| crystal | symmetry | theory | mean imaginary part of the interband dielectric function from 800 to 2500 nm |
|---|---|---|---|
| Mg3Si5 | P-62m, #189 | ML-r²SCAN | 22.2 |
| Ca2Zr4Zn2GaPd3 | I422 | ML-r²SCAN | 38.4 |
| HoTaY6 | P4/mmm, #123 | ML-r²SCAN | 34.9 |
| Nb2PdS4 | R-3m, #166 | ML-r²SCAN+rVV10 | 15.5 |
| Ti3Pt2Si3 | Cmcm | ML-r²SCAN | 32.7 |
| W2NiPt3 | Pc, #7 | ML-r²SCAN | 45.9 |
| Hf2Rh3Ag | P-3m1 | ML-r²SCAN | 41.3 |
| Hf5S4N | Immm | ML-r²SCAN | 35.0 |